Estimates from a network trained on simulations for known or invented materials

Calculations on NaF (100) [Fm-3m] on top of MgF2 (100) [P42/mnm] with ML-r2SCAN+rVV10 (remark: this method failed a lab check) yield an ideal work of separation (W_sep) of 0.37 J/m^2.

With ML-r2SCAN+rVV10, we obtain for P4/nmm LaOCl(001) on Fm-3m InTe(111) (remark: this method failed a lab check) an ideal work of separation (W_sep) of 0.31 J/m^2.

Calculations on Ba2HfS4 (001) [I4/mmm] on top of Zr3Ge (100) [P42/n] with ML-r2SCAN+rVV10 (remark: this method failed a lab check) yield an ideal work of separation (W_sep) of 1.53 J/m^2.

With ML-r2SCAN+rVV10, we obtain for NdTe (100) [Fm-3m] on top of NdBO3 (101) [Pnma] (remark: this method failed a lab check) an ideal work of separation (W_sep) of 0.73 J/m^2.

Calculations on WC (10-11) [P-6m2] on top of WN (10-12) [P-6m2] with ML-r2SCAN+rVV10 (remark: this method failed a lab check) yield an ideal work of separation (W_sep) of 5.93 J/m^2.

Calculations on Ru2Si (001) [Pnma] on top of MgB7 (001) [Imma] with ML-r2SCAN+rVV10 (remark: this method failed a lab check) yield an ideal work of separation (W_sep) of 3.42 J/m^2.

Calculations on HgIn (01-12) [R-3m] on top of AgAlSe2 (101) [I-42d] with ML-r2SCAN+rVV10 (remark: this method failed a lab check) yield an ideal work of separation (W_sep) of 0.72 J/m^2.

With ML-r2SCAN+rVV10, we obtain for HfS2 (0001) [P-3m1] on top of MoO2 (100) [P21/c], lattice match 2 (remark: this method failed a lab check) an ideal work of separation (W_sep) of 0.49 J/m^2.

Calculations on TiO2 (101) [I41/amd] on top of Cr3C (010) [Pnma], lattice match 2 with ML-r2SCAN+rVV10 (remark: this method failed a lab check) yield an ideal work of separation (W_sep) of 2.86 J/m^2.

Calculations on YB6 (111) [Pm-3m] on top of Bi2O2Te (103) [I4/mmm] with ML-r2SCAN+rVV10 (remark: this method failed a lab check) yield an ideal work of separation (W_sep) of 1.09 J/m^2.

With ML-r2SCAN+rVV10, we obtain for Fd-3m TiW(111) [bcc (111)] on R-3m YOF(0001) (remark: this method failed a lab check) an ideal work of separation (W_sep) of 0.86 J/m^2.

With ML-r2SCAN+rVV10, we obtain for Cmcm SrSn(010) on P63/mmc C(0001) (remark: this method failed a lab check) an ideal work of separation (W_sep) of 0.69 J/m^2.

With ML-r2SCAN+rVV10, we obtain for InGaAs2 (100) [P-4m2] [zincblende (110)] on top of CdZnTe2 (100) [P-4m2] [zincblende (110)] (remark: this method failed a lab check) an ideal work of separation (W_sep) of 0.85 J/m^2.

With ML-r2SCAN+rVV10, we obtain for In (101) [I4/mmm] on top of AgGaSe2 (101) [I-42d] (remark: this method failed a lab check) an ideal work of separation (W_sep) of 0.73 J/m^2.

With ML-r2SCAN+rVV10, we obtain for SnS2 (0001) [P-3m1] on top of PbCl2 (100) [Pnma] (remark: this method failed a lab check) an ideal work of separation (W_sep) of 0.18 J/m^2.

Calculations on Co2Si (100) [Pnma] on top of Y2O3 (110) [Ia-3] with ML-r2SCAN+rVV10 (remark: this method failed a lab check) yield an ideal work of separation (W_sep) of 2.17 J/m^2.